Surrogate-model predictions

## sinoite (Si2N2O), I_O-Mn_i associate
ML-predicted HSE06 hybrid DFT results
Eb for Fermi level at the conduction band minimum (isolated defects minus complex): -0.13 eV

## hexagonal La2O3 (space group P-3m1), N on O's site next to Ta on La's site
estimated HSE06 hybrid DFT results
Eb for N_O[-1] + Ta_La[0] → (N_O–Ta_La)[-1] (isolated defects minus complex): 0.58 eV

## α-Al2O3 (space group R-3c), Ag on Al's site next to Be on Al's site
ML-estimated HSE06 hybrid DFT results
Eb for Ag_Al[0] + Be_Al[0] → (Ag_Al–Be_Al)[0] (isolated defects minus complex): 0.84 eV

## 4H-SiC, B_C-F_C associate
ML-estimated HSE06 hybrid DFT results
Eb for Fermi level at the valence band maximum (isolated defects minus complex): 0.9 eV

## monoclinic ZrO2, Fe_Zr-Mo_Zr associate
ML-predicted HSE06 hybrid DFT results
Eb for Fe_Zr[-2] + Mo_Zr[0] → (Fe_Zr–Mo_Zr)[-2] (isolated defects minus complex): 0.1 eV

## CuAu-I ordered InGaAs2 (space group P-4m2), Be_Ga-Ti_Ga associate, ordered alloy phase
ML-estimated HSE06 hybrid DFT results
Eb for neutral pair from neutral constituents (isolated defects minus complex): 0.88 eV

## wurtzite AlN, Sc_Al-Sr_Al associate
estimated HSE06 hybrid DFT results
Eb for Sc_Al[0] + Sr_Al[+2] → (Sc_Al–Sr_Al)[+2] (isolated defects minus complex): -0.02 eV

## 2H-MoS2 (space group P63/mmc), As on S's site next to P on S's site
ML-HSE06 hybrid DFT results
Eb for As_S[0] + P_S[-1] → (As_S–P_S)[-1] (isolated defects minus complex): 0.18 eV

## zircon (ZrSiO4), Ti_Si-v_O associate
estimated HSE06 hybrid DFT results
Eb for Ti_Si[0] + v_O[+2] → (Ti_Si–v_O)[+2] (isolated defects minus complex): 0.59 eV

## B1 MgO, K_i-N_i associate
ML-predicted HSE06 hybrid DFT results
Eb for K_i[+1] + N_i[+2] → (K_i–N_i)[+3] (isolated defects minus complex): -0.53 eV

## β-Ga2O3 (space group C2/m), C on O's site next to interstitial Mn
estimated HSE06 hybrid DFT results
Eb for C_O[+4] + Mn_i[+2] → (C_O–Mn_i)[+6] (isolated defects minus complex): -1.97 eV

## HfZrO4 (space group Pc), As_Zr-Si_Hf associate, ordered alloy phase
estimated HSE06 hybrid DFT results
Eb for Fermi level at the host's own trapped hole's level (isolated defects minus complex): 0.47 eV